Rough figures, taken from calculations and perturbed at random.

Our approximate HSE estimate of the binding energy (positive if they attract) (between neutral defects) for a pair made of a substitutional Sn impurity at the Ga site and a substitutional Sn impurity at the Ga site in monoclinic Ga2O3 is -0.8 eV.
If approximate r2SCAN+rVV10 is used for the single-layer Bi2Te3/Nb(100) interface (remark: the sheet didn't stay whole), the resulting unrelaxed work of separation is about 4.45 J/m².
The approximate HSE value of the binding energy (positive if they attract) (between neutral defects) for C on Si's site next to Sn on Ge's site in zinc-blende SiGe (F-43m, an ordered alloy) (remark: C_Si–Sn_Ge(0) can rearrange into a lower defect; C_Si(0) can rearrange into a lower defect; Sn_Ge(0) can rearrange into a lower defect) is 0.32 eV.
For S on P's site next to Zn on Ga's site in zinc-blende GaP (F-43m), the binding energy (positive if they attract) (between neutral defects) expected from approximate HSE is about 2.51 eV.
The top of the highest hop in which the guest moves for In migration by the vacancy mechanism in Al2O3 (R-3c, corundum, on Al's site, paired with a vacancy of Al, charge -3), according to approximate r²SCAN, is about 2.08 eV.
Density functional theory with approximate HSE puts the binding energy (positive if they attract) (Fermi level at the host's own trapped hole's level) for a pair made of the N interstitial and a substitutional F impurity at the O site in monoclinic HfO2 (remark: F_O–N_i can rearrange into a lower defect; N_i can rearrange into a lower defect) at 0.00 eV.
Turning to B on C's site next to Sn on C's site in C (Fd-3m), the approximate r²SCAN lowest energy found relative to the nearest pair (charge -1, 2.95 Å apart) amounts to -1.22 eV.
Modelling Sb_Si at the a-Ti0.50(Si,Ge)0.50/Si0.5Ge0.5 interface (wide sample 6, layer 4, site 1, nearest neighbors: 1 Ge, 3 Si) with approximate r2SCAN (VASP, relaxed, k points: 3, spin orbit: False), one finds that the segregation energy from the bulk is about -0.8 eV.
Density functional theory with approximate r2SCAN (Ansatz, on VASP's structure) puts the shift of the electron barrier for substitutional P on Si site 3 of plane 3, with 4 Si nearest neighbors, in sample 2 of an amorphous Co0.50Si0.50 contact to Si at about -0.7 eV.
The binding energy (positive if they attract) (between neutral defects) for a pair made of a substitutional F impurity at the O site and a substitutional F impurity at the O site in α-SnO, according to approximate HSE, is about -0.34 eV.
The approximate HSE data give the migration barrier (in all three dimensions) for Zr_{i} migration in Ge (2+ charge state, unpaired electrons: 2) as 1.43 eV.
The predicted top of the highest hop in which the guest moves for diffusion of Ti-site Ge via Ti vacancies in rock-salt TiC (#225) (remark: The search reached its limit of time before it had tried every likely hop, so a lower path is likelier than usual; The C atoms round a vacancy of Ti can bond to each other in many ways, of which a search meets only some), using approximate r²SCAN, is 2.34 eV.
Note on F on O's site next to Hf on Si's site in α-quartz SiO2 (P3221) (remark: the host may rearrange around F_O(0)): binding energy (positive if they attract) (between neutral defects) with approximate HSE is about 1.02 eV.
For a pair made of a substitutional Mg impurity at the Ga site and a substitutional Ge impurity at the Ga site in monoclinic Ga2O3, the approximate r²SCAN lowest energy found relative to the nearest pair (charge 0, 4.47 Å apart) is about 0.22 eV.
